These calculated values have been blurred a little, so none is exact

At the approximate hybrid DFT (HSE06) level, S migration by the interstitial mechanism in Y2O3 in Ia-3 (bixbyite, charge -2) (remark: In r2SCAN a form with the displaced host atom further from the guest, or the host further rearranged, lies up to 1.1 eV below the lowest compact form) shows a ΔE_m for 3D migration of 1.21 eV.